Estimated by a model fitted to DFT

formula & functional & remark & work of separation [J m⁻²] \\
\hline
Pt(110) (Fm$\bar{3}$m)/Bi$_{2}$OS$_{2}$(001) (P4/nmm) interface & ML-estimated r2SCAN+rVV10 & this method failed a lab check: work of separation & 1.9 \\
HoHg(100) (Pm$\bar{3}$m)/Pt(110) (Fm$\bar{3}$m) interface & ML-estimated r2SCAN+rVV10 & - & 5.5 \\
Ru(0001) on TiAl-ended antiperovskite-type Ti$_{3}$AlN(001) & ML-estimated r2SCAN+rVV10 & this method has passed no lab check, and failed one on pairs that react & 4.7 \\
PdSi(011) (Pnma)/Pd$_{4}$Se(100) (P$\bar{4}$2$_{1}$c) interface & ML-estimated r2SCAN+rVV10 & - & 3.7 \\
NiGe(001) (Pnma)/IrO$_{2}$(101) (P4$_{2}$/mnm) interface & ML-estimated r2SCAN+rVV10 & - & 2.1 \\
Zn(0001) (P6$_{3}$/mmc)/Nb$_{3}$Al$_{2}$C(100) (P4$_{1}$32) interface & ML-estimated r2SCAN+rVV10 & - & 2.8 \\
Pt(100) (Fm$\bar{3}$m)/YB$_{12}$(111) (Fm$\bar{3}$m) interface & ML-estimated r2SCAN+rVV10 & - & 5.2 \\
BaPd(010) (Cmcm)/HfSiO$_{4}$(110) (I4$_{1}$/amd) interface & ML-estimated r2SCAN+rVV10 & this method failed a lab check: work of separation & 0.6 \\
Ta$_{5}$B$_{6}$(010) (Cmmm)/CdSnAs$_{2}$(101) (I$\bar{4}$2d) interface & ML-estimated r2SCAN+rVV10 & this method failed a lab check: work of separation & 1.7 \\
P6222 NbGe2(0001) on Fd-3m C(111) & ML-estimated r2SCAN+rVV10 & this method failed a lab check: work of separation & 5.1 \\
I41md NbP(103) on R-3m Sb(0001) & ML-estimated r2SCAN+rVV10 & - & 0.9 \\
Pm-3n Nb3Pt(110) on Pm-3m PrHg(110) & ML-estimated r2SCAN+rVV10 & - & 3 \\